Estimated by a model fitted to DFT

[surrogate r2SCAN+rVV10] MgB2(10-10) [P6/mmm]/TlInTe2(110) [I4/mcm] interface (remark: this method failed a lab check: work of separation): work of separation = 1.5 J m-2
[surrogate r2SCAN+rVV10] Rh(111) [Fm-3m]/ThGe(100) [Fm-3m] interface: work of separation = 3.8 J m-2
[surrogate r2SCAN+rVV10] CoSi2(110) [Fm-3m]/Gd2O3(110) [Ia-3] interface (remark: this method failed a lab check: work of separation): work of separation = 1.5 J m-2
[surrogate r2SCAN+rVV10] Co(100) [Fm-3m]/GaAs(110) [F-43m] interface (remark: this method failed a lab check: work of separation): work of separation = 2.4 J m-2